Properties predicted by machine learning for known or invented materials.

ML-r2SCAN gives AlMg7Ca2 (space group P-4m2, #115) an elastic constant (C13) of 30 GPa.

ML-r2SCAN gives Zn2Pd3MgY3 (space group Amm2, #38) an elastic constant (C13) of 77 GPa.

ML-r²SCAN+rVV10 gives AlPO2S2 (space group C2, #5) an elastic constant (C13) of 14 GPa.

ML-r²SCAN+rVV10 gives LaKSiSe4 (space group P21, #4) an elastic constant (C13) of 14 GPa.

ML-r2SCAN gives Ir3RhSr2P4 (space group Cm, #8) an elastic constant (C13) of 93 GPa.

ML-r2SCAN gives Co4Fe5Ta3B8 (space group Pm, #6) an elastic constant (C13) of 166 GPa.

ML-r2SCAN predicts that LaPt3Al (space group Cmcm) has an elastic constant (C13) of 114 GPa.

ML-r2SCAN predicts that TeS (space group P42/m, #84) has an elastic constant (C13) of 12 GPa.

ML-r2SCAN gives AgIr2La3Ge3 (space group P-62m, #189) an elastic constant (C13) of 77 GPa.

ML-r2SCAN predicts that In3AgCa3Si2 (space group P-62m, #189) has an elastic constant (C13) of 33 GPa.

ML-r²SCAN+rVV10 and r²SCAN predicts that W2AgGaCd2S9 (space group P-1, #2) has an elastic constant (C13) of 16 GPa.

ML-r2SCAN gives AlMn6YGe5 (space group P-6m2, #187) an elastic constant (C13) of 41 GPa.

ML-r2SCAN predicts that Zn2V6Al3Zr2 (space group P-3m1, #164) has an elastic constant (C13) of 52 GPa.

ML-r2SCAN predicts that InAg7Mg2Sb2 (space group Cmmm, #65) has an elastic constant (C13) of 60 GPa.

ML-r2SCAN predicts that Pd6AgNiCoS12 (space group Pmn21, #31) has an elastic constant (C13) of 73 GPa.

ML-r2SCAN gives Zn3Mg3Sc2 (space group R3m, #160) an elastic constant (C13) of 20 GPa.

ML-r2SCAN gives MnTiSc2 (space group P4/mmm, #123) an elastic constant (C13) of 48 GPa.

ML-r2SCAN predicts that Y3S3ZnCu2 (space group Amm2, #38) has an elastic constant (C13) of 62 GPa.

ML-r2SCAN predicts that Co5NbTi6 (space group Immm, #71) has an elastic constant (C13) of 98 GPa.

ML-r2SCAN predicts that GaPd2 (space group I4/mmm, #139) has an elastic constant (C13) of 139 GPa.

ML-r2SCAN gives Sr3ScTiO6 (space group R-3c) an elastic constant (C13) of 64 GPa.

ML-r²SCAN+rVV10 predicts that GaZrSe (space group R-3m) has an elastic constant (C13) of 26 GPa.

ML-r²SCAN+rVV10 gives Fe14Ge15Sb6C9 (space group Pm) an elastic constant (C13) of 50 GPa.

ML-r2SCAN predicts that Zr4BP (space group P4/mcc, #124) has an elastic constant (C13) of 80 GPa.

ML-r2SCAN gives Sn4LaCa3 (space group Pnma, #62) an elastic constant (C13) of 25 GPa.

ML-r²SCAN+U gives V2PdSrO8 (space group C2/m, #12) an elastic constant (C13) of 37 GPa.

ML-r2SCAN gives Ni4WTi5 (space group P4/mmm, #123) an elastic constant (C13) of 140 GPa.

ML-r²SCAN+rVV10 predicts that Zn8Mg7CaSe12O4 (space group C2, #5) has an elastic constant (C13) of 47 GPa.

ML-r²SCAN+rVV10 and r²SCAN gives ZnHgTe2 (space group P-4m2, #115) an elastic constant (C13) of 41 GPa.

ML-r2SCAN predicts that MgCuAl2Si (space group I4mm) has an elastic constant (C13) of 55 GPa.

ML-r²SCAN+rVV10 predicts that Bi2Te2S (space group R-3m) has an elastic constant (C13) of 18 GPa.

ML-r2SCAN predicts that RuTaSi (space group Ima2, #46) has an elastic constant (C13) of 190 GPa.